ML estimates for known or invented materials (not simulated directly).

Mo5Ta6Hf (P3m1, trigonal) | ML-DFT-r2SCAN | room-temperature resistivity 16.8 uOhm cm
Zr2SbS2 (R-3m, rhombohedral) | ML-DFT-r2SCAN | room-temperature resistivity 109 uOhm cm
ordered NiSn0.5Si0.5 (Pbcm, orthorhombic) | ML-DFT-r2SCAN | room-temperature resistivity 8.8 uOhm cm
Rh8IrAlZr2 (I4/m, tetragonal) | ML-DFT-PBEsol | room-temperature resistivity 34.0 uOhm cm
Ni3Fe2 (C2/m, monoclinic) | ML-DFT-r2SCAN | room-temperature resistivity 3.39 uOhm cm
TaCe2Sb2 (P4/mbm, tetragonal) | ML-DFT-r2SCAN | room-temperature resistivity 70 uOhm cm
TiLu3O2 (C2/c, monoclinic) | ML-DFT-r2SCAN | room-temperature resistivity 97 uOhm cm
ZrSiSe (P4/nmm, tetragonal) | ML-DFT-r2SCAN | room-temperature resistivity 20.5 uOhm cm
ZnAu5Sc6 (P63mc, hexagonal) | ML-DFT-r2SCAN | room-temperature resistivity 68 uOhm cm
TaNd4N5 (C2/m, monoclinic) | ML-DFT-PBEsol | room-temperature resistivity 38.6 uOhm cm
SiMg (Pnma, orthorhombic) | ML-DFT-r2SCAN | room-temperature resistivity 28.6 uOhm cm
Ga3Pd4NiLa2 (P-4m2, tetragonal) | ML-DFT-r2SCAN | room-temperature resistivity 55 uOhm cm
Zn4Ru (I4/m, tetragonal) | ML-PBEsol + spin-orbit coupling | room-temperature resistivity 24.1 uOhm cm
Cu2Co3Ce (P6/mmm, hexagonal) | ML-DFT-r2SCAN | room-temperature resistivity 27.3 uOhm cm
Sc3Ta6Al2Ni3Te5 (Pmma) | ML-DFT-r2SCAN | room-temperature resistivity 91 uOhm cm
Ti3GeN (Cmcm) | ML-DFT-r2SCAN | room-temperature resistivity 30.9 uOhm cm